Output of a DFT surrogate for real and hypothetical materials (not simulated directly).

Crystal, Functional, Remark, Result
"PbTiO3/CaZrxTi1−xO3 (x = 0.5) heterojunction, coherently strained to (001)-oriented Ca0.5Pb0.5SnO3", an ML model of a dielectric-dependent hybrid+SOC, this method failed a lab check, electron barrier from PbTiO3 into CaZr0.5Ti0.5O3 0.99 eV
"KNbO3/LaLuO3 heterojunction, coherently strained to (001)-oriented BiInO3", an ML model of a dielectric-dependent hybrid+SOC, this method failed a lab check, electron barrier from KNbO3 into LaLuO3 3.87 eV
"SrHfO3/Ba0.5Pb0.5Sn0.25Ti0.75O3 heterojunction, coherently strained to (001)-oriented PrScO3", an ML model of a dielectric-dependent hybrid+SOC, this method failed a lab check, electron barrier from SrHfO3 into Ba0.5Pb0.5Sn0.25Ti0.75O3 -2.49 eV
"β-(AlxGa1−x)2O3 (x = 0.375)/β-AlxIn1−xGaO3 (x = 0.75) heterojunction, coherently strained to (001)-oriented β-Al1.5In0.5O3", an ML model of a dielectric-dependent hybrid+SOC, this method failed a lab check, electron barrier from β-Al0.75Ga1.25O3 into β-Al0.75In0.25GaO3 -0.20 eV
"KNbO3/SrZrxGe1−xO3 (x = 0.25) heterojunction, coherently strained to (001)-oriented Ba0.5Sr0.5ZrO3", an ML model of a dielectric-dependent hybrid+SOC, this method failed a lab check, electron barrier from KNbO3 into SrZr0.25Ge0.75O3 0.98 eV
"La0.5Bi0.5Al0.75Sc0.25O3/PbHfxTi1−xO3 (x = 0.25) heterojunction, coherently strained to (001)-oriented LaInO3", an ML model of a dielectric-dependent hybrid+SOC, this method failed a lab check, electron barrier from La0.5Bi0.5Al0.75Sc0.25O3 into PbHf0.25Ti0.75O3 -0.82 eV
"LaInO3/BaxSr1−xHfO3 (x = 0.5) heterojunction, coherently strained to (001)-oriented PbZr0.75Sn0.25O3", an ML model of a dielectric-dependent hybrid+SOC, this method failed a lab check, electron barrier from LaInO3 into Ba0.5Sr0.5HfO3 0.63 eV
CaZrO3/K0.5Ag0.5SbO3 on K0.5Na0.5Ta0.75Nb0.25O3(001), an ML model of a dielectric-dependent hybrid+SOC, this method failed a lab check, electron barrier from CaZrO3 into K0.5Ag0.5SbO3 -4.04 eV
Ba0.5Sr0.5HfO3/LaScO3 on Ba0.5Sr0.5HfO3(001), an ML model of a dielectric-dependent hybrid+SOC, this method failed a lab check, electron barrier from Ba0.5Sr0.5HfO3 into LaScO3 0.52 eV
"SrSnxTi1−xO3 (x = 0.75)/SrSnxTi1−xO3 (x = 0.25) heterojunction, coherently strained to (001)-oriented PbSnO3", an ML model of a dielectric-dependent hybrid+SOC, this method failed a lab check, electron barrier from SrSn0.75Ti0.25O3 into SrSn0.25Ti0.75O3 -0.93 eV
"β-Al0.5In0.25Ga1.25O3/β-AlxIn1−xGaO3 (x = 0.75) heterojunction, coherently strained to (−201)-oriented β-AlIn0.25Ga0.75O3", an ML model of a dielectric-dependent hybrid+SOC, this method failed a lab check, electron barrier from β-Al0.5In0.25Ga1.25O3 into β-Al0.75In0.25GaO3 0.25 eV
"BaSnxTi1−xO3 (x = 0.25)/PbZrxGe1−xO3 (x = 0.5) heterojunction, coherently strained to (001)-oriented BaTiO3", an ML model of a dielectric-dependent hybrid+SOC, this method failed a lab check, electron barrier from BaSn0.25Ti0.75O3 into PbZr0.5Ge0.5O3 0.58 eV
β-Ga2O3/β-AlGaO3 on β-Al1.5Ga0.5O3(010), an ML model of a dielectric-dependent hybrid+SOC, this method failed a lab check, electron barrier from β-Ga2O3 into β-AlGaO3 1.19 eV
"NaSbO3/LaGaO3 heterojunction, coherently strained to (001)-oriented BaHf0.25Ti0.75O3", an ML model of a dielectric-dependent hybrid+SOC, this method failed a lab check, electron barrier from NaSbO3 into LaGaO3 3.19 eV
"PbSnxTi1−xO3 (x = 0.75)/SrHfxSn1−xO3 (x = 0.75) heterojunction, coherently strained to (001)-oriented AgTaO3", an ML model of a dielectric-dependent hybrid+SOC, this method failed a lab check, electron barrier from PbSn0.75Ti0.25O3 into SrHf0.75Sn0.25O3 2.27 eV
BiGaO3/BiInO3 on PbSnO3(001), an ML model of a dielectric-dependent hybrid+SOC, this method failed a lab check, electron barrier from BiGaO3 into BiInO3 0.58 eV